In2Cr3S12 (#150) was studied in ML-r2SCAN meta-GGA, where its formation energy equals -0.53 eV per atom.

Within ML-r2SCAN meta-GGA, MgSc4Fe8Ge2W (#107) is found to have a formation energy of -0.07 eV per atom.

CrScTiO5 (#9) was studied in ML-r2SCAN+U, where its formation energy equals -3.20 eV per atom.

Ba7Th8In7N7O (#123) was studied in ML-r2SCAN meta-GGA, where its formation energy equals -1.16 eV per atom.

BaMgNb4V4O16 (#5) was studied in ML-r2SCAN+U, where its formation energy equals -2.80 eV per atom.

Sr2MnS3 (#62) was studied in ML-r2SCAN+rVV10, where its formation energy equals -2.01 eV per atom.

Within ML-r2SCAN meta-GGA, Cs3Fe2H9 (P63/mmc) is found to have a formation energy of -0.18 eV per atom.

K2HfTe2Br (#164) was studied in ML-r2SCAN+rVV10, where its formation energy equals -1.33 eV per atom.

Within ML-HSEsol, Sr3Al2Hg5O18 (I4/mmm) is found to have a formation energy of -1.10 eV per atom.

PbMgCdO4 (#74) was studied in ML-r2SCAN+rVV10, where its formation energy equals -1.69 eV per atom.

Within ML-r2SCAN meta-GGA, HgScTe (P4/nmm) is found to have a formation energy of -0.82 eV per atom.

IrPt11Cu8 (#47) was studied in ML-r2SCAN+rVV10, where its formation energy equals -0.10 eV per atom.

SrPtNpO6 (#149) was studied in ML-r2SCAN meta-GGA, where its formation energy equals -2.29 eV per atom.

Y14Ti13N28 (I4/mmm) was studied in ML-r2SCAN meta-GGA, where its formation energy equals -1.87 eV per atom.

Mn4AlSnNi (P4mm) was studied in ML-r2SCAN meta-GGA, where its formation energy equals -0.17 eV per atom.

V2MoO8 (#11) was studied in ML-r2SCAN+U, where its formation energy equals -2.13 eV per atom.